ML-r²SCAN+rVV10 with HSE06 band edges gives a H_i center in trigonal Se [P3_121, #152] (remark: further charges may be stable) a (0/−) defect level above the top of the valence band of 0.85 eV.